At the ML-r2SCAN meta-GGA level, the (10-10) surface of CaGeF6 in R-3 (from the bulk band edges) shows an ionization potential of 10.54 eV.
At the ML-B3LYP level, Ba7CuO32W8 in P1, no. 1 (remark: without LO-TO splitting) shows a highest zone-center phonon frequency of 977 cm⁻¹.
According to ML-r2SCAN meta-GGA, the NiO6Pt3 (110) surface in Cmmm, no. 65 has an adsorption energy of O by r2SCAN of 2.02 eV.
According to ML-r2SCAN+rVV10, a-Si0.72Al0.15Ti0.13O1.925 (remark: a learned potential made the glass) has a Young's modulus of 69 GPa.
According to ML-r2SCAN meta-GGA, Ta3Sb on β-Ga2O3(001) has an interface energy of -0.56 J/m².
According to ML-r2SCAN meta-GGA, LiUO2(PO4) (lithium uranyl phosphate) in P-1, no. 2 has a hole mass of 8.1 m_e.
At the ML-r2SCAN meta-GGA level, Co4VZn3 in P4/mmm, no. 123 shows a bulk modulus of 158 GPa.
According to ML-r2SCAN+rVV10, a-Ga20Sb39Te41 (remark: a learned potential made the glass) has a density of 5.74 g/cm³.